Predictions of a model fitted to DFT:

[ML-r2SCAN+rVV10] SrIn₂SnBH₅ (No. 2): hole effective mass = 0.60 m0
[ML-r²SCAN] ZnPdPt2O6 (Cmmm): hole effective mass = 1.28 m0
[ML-r2SCAN+rVV10] potassium cerium sulfide K₂CeS₃ (No. 12): hole effective mass = 4.4 m0
[ML-r2SCAN+rVV10] Sr₆Sb₂O₁₁ (No. 1): hole effective mass = 8.3 m0